| formula | space group | system | theory | remark | result |
|---|---|---|---|---|---|
| AlMg2Th | Cmcm, No. 63 | (010) surface plane | ML-RPBE | - | adsorption energy of C by RPBE 1.79 eV |
| BaSb2O4 | C2/m, No. 12 | - | ML-r2SCAN+rVV10 | - | hole mass 1.89 m_e |
| film of α-Ta(111) on rhombohedral B6P(0001) | - | - | ML-r2SCAN+rVV10 with HSE06 band edges | this method failed a lab check | electron barrier 0.91 eV |
| Pd2La3Si2 | Cmcm, No. 63 | - | ML-DFT-r2SCAN | - | formation energy -0.85 eV per atom |
| hexagonal Nb4AlC3(0001) covered by fluorite-type DyH2(111) | - | - | ML-r2SCAN+rVV10 | this method failed a lab check | work of separation 2.47 J/m² |
| K2LiPO4 | P21/c | temperature: 300 | ML-DFT-r2SCAN | - | mean lattice thermal conductivity with one isotope of each element at 300 K by the Boltzmann equation in r2SCAN 0.96 W/(m K) |
| film of tetragonal YSi2(001) on β-Zr2N2S(0001) | - | - | ML-r2SCAN+rVV10 with HSE06 band edges | this method failed a lab check | electron barrier -0.12 eV |
| TiAuZn | P-62m | (11-21) surface | ML-DFT-r2SCAN | - | surface energy 1.49 J/m² |
| TaMg2N3 | C2/m, No. 12 | W-on-Ta substitution (W_Ta) | ML-r2SCAN with HSE06 band edges | further charges may be stable | transition level above valence band (+1/0) 1.82 eV |
| TlIn3Se5 | C2/m | at 300 K | ML-DFT-r2SCAN | - | isotopically pure lattice thermal conductivity 0.43 W/(m K) |
| RbCu3Se2 | I41/acd | - | ML-DFT-HSE06 | - | predicted band gap 1.72 eV |
| InAl3HoSr4 | I4/mmm, No. 139 | - | ML-DFT-r2SCAN | - | formation energy -0.28 eV per atom |
| TaLi3Te2S2 | Cmm2, No. 35 | - | ML-DFT-r2SCAN | - | static dielectric constant 5.15 |
| Ag3Mo2O8 | Cmce | - | ML-DFT-r2SCAN | - | shear modulus 13.5 GPa |
| Ba4TiSb2Pd12Au | C2/m, No. 12 | - | ML-DFT-r2SCAN | - | bulk modulus 80 GPa |
| Lu2NiO5 | C2/c | (11-1) surface, from the bulk band edges | ML-DFT-r2SCAN | - | ionization energy 6.10 eV |
| amorphous titanium-zinc-antimony-sulfur (48 at.% Ti, 8 at.% Zn, 7 at.% Sb and 37 at.% S) | - | - | ML-r2SCAN+rVV10 | a learned potential made the glass | formation energy -0.96 eV/atom |
| amorphous Al22.2Hf9.6Ti5.2O63 | - | - | ML-DFT-r2SCAN | a learned potential made the glass | static dielectric constant 13.5 |
| amorphous Hf37Mg30La21Cu12 oxide | - | - | ML-DFT-r2SCAN | a learned potential made the glass | static dielectric constant 18.5 |
| amorphous iron-boron-carbon (87 at.% Fe, 9 at.% B and 4 at.% C) | - | - | ML-DFT-r2SCAN | a learned potential made the glass; the modulus is about 15% above a fully relaxed glass's | Young's modulus 158 GPa |
| AgMgCdAlS4 | P21/c | - | ML-r2SCAN, averaged at 300 K, over all directions | - | mean hole mass 2.41 mₑ |
| Co7Ge2 | P2_1/m, No. 11 | (112) surface plane | ML-DFT-r2SCAN | - | adsorption energy of N by r2SCAN -0.50 eV |
| BaAgC | P21/m | - | ML-DFT-r2SCAN | - | shear modulus 15.4 GPa |
| Mo(110)–CuAlO2(01−12) interface | - | - | ML-r2SCAN+rVV10 with HSE06 band edges | - | electron barrier 1.82 eV |